Estimated by a model fitted to DFT

| crystal | symmetry | case | theory | result |
|---|---|---|---|---|
| rock-salt MgO | - | vacancy of O next to interstitial F | ML-estimated HSE06 | binding energy with pair and constituents neutral 4.19 eV |
| diamond cubic Si | - | defect pair of vanadium at a substitutional site and the Cl interstitial | ML-HSE06 | binding energy (positive if they attract) (between neutral defects) 1.52 eV |
| diamond | - | C_i-Cl_i complex | ML-estimated HSE06 | binding energy, neutral complex from neutral partners 4.43 eV |
| o-HfO2 | Pca21 | Lu_Hf-P_Hf complex | ML-estimated HSE06 | binding energy of the neutral pair 4.33 eV |